# Estimates from a network trained on simulations

[ML-r2SCAN+rVV10] Y2In2AgF15 (space group C2/m, no. 12), (001) surface plane, from the bulk band edges: electron affinity χ = 7.93 eV
[ML-DFT (r2SCAN)] VAu3Zn (space group P-1): negative of the ratio of the real to the imaginary part of the permittivity at 633 nm = 0.15